Estimates, from a fitted model

For each compound: ML-estimated lattice constant [Angstrom]; ML-estimated characteristic Debye temperature [kelvin]; ML-estimated volume per atom [Å³]
Y$_3$Ni$_{0.5}$Si$_{0.95}$Ge$_{0.05}$O$_7$ [P6$_3$] = 8.9 530 12.45
Hf$_{0.02}$Zr$_{1.98}$Be$_{17}$ [R$\bar{3}$m] = 7.3 930 9.49
CoMn$_2$N [Pm$\bar{3}$m] = 3.56 480 10.53
Cu$_3$Pd$_{0.989}$O$_{0.05}$N$_{0.95}$ [Pm$\bar{3}$m] = 3.92 320 11.64
Mn3O0.95Ga0.05P0.91 [Pm-3m] = 4.35 420 12.32
SmNi₀.₇₄₁Sc₀.₀₃₉Bi₂.₀₈ intermetallic [P4/nmm, #129] = 4.96 180 25.1
Nb$_{0.02}$Pt$_{0.98}$ [Fm$\bar{3}$m] = 4.88 230 15.10
InTbSi [P6/mmm] = 4.58 290 22.1
LaGaPtN [P4/nmm] = 3.99 280 17.31
W$_7$B$_3$ [P6$_3$mc] = 6.29 450 12.40
Cu$_{0.9}$Cs$_{0.1}$S [P6$_3$/mmc] = 5.11 250 18.23
Sr$_{0.95}$Ca$_{0.05}$YSi$_4$N$_7$ [P6$_3$mc] = 6.02 700 11.57
LiOs0.85Ir0.15F6 [R-3] = 6.08 250 12.72
Ba0.47K0.53Fe2As2 [I4/mmm] = 3.89 270 20.6
BaNi$_{1.91}$Co$_{0.09}$As$_2$ [I4/mmm] = 4.14 240 19.94
Co$_{1.2}$Fe$_{0.8}$CrGa [F$\bar{4}$3m] = 5.81 410 12.06
CuEu$_2$Si$_2$O$_7$ [P$\bar{4}$2$_1$m] = 8.2 400 13.35
Hg$_2$PI [R$\bar{3}$m] = 6.5 120 29.6
In2O7Pd2 [Fd-3m] = 9.9 460 11.16
TaRb$_2$I$_6$ [I4/mmm] = 10.6 93 41.1
Ba0.92Ni4Sb9.41Sn2.59 [Im-3] = 10.1 250 23.6
Yb7TlCo4Ge12 [P4/m] = 10.0 260 18.58
Si0.94Ge0.06C [F-43m] = 5.06 1100 10.52
Tm$_{32}$Ti$_6$Se$_{21}$ [P31m] = 8.9 230 23.1